ML estimates (not calculations).

Ca₂RhPt₃Ga₄ (space group P4̄m2)
functional: ML-r2SCAN meta-GGA
optical reflectivity R at 650 nm: 64.5 %

Ba₂SrMnInBi₄ (space group P6₃/mmc)
functional: ML-r2SCAN+rVV10
optical reflectivity R at 650 nm: 39.7 %

Y₄AsSe₂ (space group Cmcm)
functional: ML-r2SCAN+rVV10
optical reflectivity R at 650 nm: 46.2 %

Ta₆CoSe₂ (space group P6̄2m)
functional: ML-r2SCAN meta-GGA
optical reflectivity R at 650 nm: 57.0 %

MoRhAu (space group Cmcm)
functional: ML-r2SCAN meta-GGA
optical reflectivity R at 650 nm: 62.6 %

CaSnAu₄Zn₂ (space group P4/mmm)
functional: ML-r2SCAN meta-GGA
optical reflectivity R at 650 nm: 73.4 %

Sr₂MgTiGa₂Au₂ (space group R3m)
functional: ML-r2SCAN meta-GGA
optical reflectivity R at 650 nm: 52.3 %

CuAg₅ (space group P2₁/m)
functional: ML-r2SCAN meta-GGA
optical reflectivity R at 650 nm: 93.0 %

NiIr₄Ga₅ (space group P4/mmm)
functional: ML-r2SCAN meta-GGA
optical reflectivity R at 650 nm: 51.5 %

Ca₂Pd₄InGa₃ (space group P4̄m2)
functional: ML-r2SCAN meta-GGA
optical reflectivity R at 650 nm: 75.4 %

Mg₁₆V₂Ni₂P₄Pt₈Rh (space group C2)
functional: ML-r2SCAN meta-GGA
optical reflectivity R at 650 nm: 56.5 %

InBiS₂ (space group P6̄m2)
functional: ML-r2SCAN meta-GGA
optical reflectivity R at 650 nm: 35.6 %